Calculated results with some random noise added

crystal; case; functional; remark; result
Y2O3; mobile interstitial Ni in charge state +2, bixbyite, unpaired electrons: 2; approximate r2SCAN; -; hopping barrier for long-range diffusion (in all three dimensions) 0.78 eV
c-In2O3; first-neighbour pair formed by substitutional N on the O site and Si substituting for In; approximate HSE06; the host may rearrange around N_O–Si_In(+2); CBM-referenced depth of ε(+3/+2) 1.29 eV
Hf0.5Zr0.5O2 in hafnia's polar orthorhombic form, with Hf and Zr in alternate (001) planes; F on the O site next to Sc replacing a Hf atom; approximate HSE06; -; association energy for F_O(+1) + Sc_Hf(0) → F_O–Sc_Hf(+1) 0.18 eV
monoclinic HfO2; Y on Hf's site; approximate HSE06; -; ε(0/-1) − E_V 0.51 eV